# Machine-learning estimates for real and hypothetical materials

orthorhombic SiSe2(110) with a cubic Al(111) overlayer / ML-r2SCAN+rVV10 with HSE06 band edges (remark: this method failed a lab check) / electron barrier height 0.4 eV
monoclinic HfO2(111) with a hexagonal Ti2AlC(0001) overlayer / ML-r2SCAN+rVV10 with HSE06 band edges (remark: this method failed a lab check) / electron barrier height 1.0 eV
I4/mmm In(101) on Pm-3m CsPbBr3(110), fit 2 / ML-r2SCAN+rVV10 with HSE06 band edges (remark: this method failed a lab check) / electron barrier height 0.0 eV
orthorhombic Sr2Ta2O7(010) with a hexagonal MoN(10-10) overlayer / ML-r2SCAN+rVV10 with HSE06 band edges (remark: this method failed a lab check) / electron barrier height 0.0 eV